# Properties predicted by machine learning for possibly hypothetical materials

Compound, Symmetry, Case, Method, Remark, Result
interface between CuSe2 and AlN(10-10), -, -, ML-r2SCAN with HSE06 band edges, this method failed a lab check, electron barrier height 3.13 eV
rhombohedral Na4Nb3O12Ta, R3, "sodium vacancy (V(Na)) diffusion, ion charge: 1, path: the easiest", ML-HSE06 on a learned potential's paths, -, migration barrier 1.04 eV
hexagonal KRbS4Sc2, P-6m2, -, ML-DFT-r2SCAN, without LO-TO splitting, highest-frequency Γ mode without LO–TO splitting 354 cm⁻¹
amorphous La41As35Mg24 oxide, -, -, ML-DFT-r2SCAN, a learned potential made the glass, predicted Eg (with band tails) 3.89 eV